crystal	symmetry	system	functional	remark	result
CuBaP	F$\bar{4}$3m	-	ML-DFT-r2SCAN	-	effective mass of a hole (m*$_{h}$) 0.4 m_e
CaSnO3/CaZr0.5Ge0.5O3 on SrTiO3(001)	-	-	an ML model of a dielectric-dependent hybrid with spin–orbit coupling	this method failed a lab check	valence-band offset (CaSnO$_{3}$ minus CaZr$_{0.5}$Ge$_{0.5}$O$_{3}$) -0.3 eV
Cd$_{2}$Sr$_{3}$Li$_{5}$	Cmmm	-	ML-r2SCAN+rVV10	-	predicted bandgap 0.0 eV
Sn	I4$_{1}$/amd	dilute V dopant	ML-DFT-r2SCAN	-	solution energy relative to the elemental solute 0.9 eV